{"formula": "Ca3(BO3)F3", "sg": "P63/m", "xc": "ML-r2SCAN+U", "electron effective mass in the ab plane [m0]": 0.60}
{"formula": "Sc4CuIn2", "sg": "I4/mcm", "xc": "ML-r²SCAN", "reflectivity (550 nm) [%]": 46.6}
{"formula": "BAs3N(001) slab", "sg": "P1", "xc": "ML-r²SCAN", "energy of occupied surface states above the valence band maximum [eV]": 0.181}
{"formula": "NiSn2O5", "sg": "Cmcm", "xc": "ML-r2SCAN+U", "lowest energy among non-FM spin configurations, referenced to FM [meV per magnetic atom]": -5}